{"compound": "a-Si0.51Hf0.39K0.1O1.85", "method": "ML-r2SCAN+rVV10", "remark": "a learned potential made the glass", "mass per unit volume [g/cm^3]": 4.84}
{"compound": "amorphous B36Ni34Sc30 oxide", "method": "ML-r2SCAN+rVV10", "remark": "a learned potential made the glass", "mass per unit volume [g/cm^3]": 3.61}